Values estimated by a neural network for real and hypothetical materials (not simulated directly)

With ML-RPBE, we obtain for the (021) surface of YRhGa3Ge [Cmcm] an adsorption energy of CO by RPBE of -0.96 eV.
With ML-r2SCAN+rVV10, we obtain for CsSr2I5 [Cmmm] a static dielectric constant of 6.8.
Calculations on (Al2O3)0.515(SiO2)0.409(HfO2)0.076 glass with ML-r2SCAN+rVV10 (remark: a learned potential made the glass) yield a formation energy of -3.16 eV/atom.
With ML-DFT (r2SCAN), we obtain for tetragonal ScAl4ZnGa2 [P4/mmm] a formation energy of -0.20 eV per atom.
With ML-r2SCAN+rVV10, we obtain for hexagonal Ta6MnNb18Ag3S32 [P-6] an estimated band gap of 0.00 eV.
With ML-HSE06+SOC, we obtain for the junction between In0.6875Al0.3125As0.8125P0.1875 and Al0.125Ga0.875As on GaSb(110) (remark: this method failed a lab check) an electron barrier from the first layer into the second of -0.27 eV.
Calculations on a dilute solid solution of silver in cubic copper (Cu) [Fm-3m] with ML-DFT (r2SCAN) yield a heat of solution from its element of 0.61 eV.
Calculations on a neutral N vacancy in V3Tc6Os2N6 [P42/ncm] (N-rich) with ML-DFT (r2SCAN) yield a formation energy of 1.14 eV.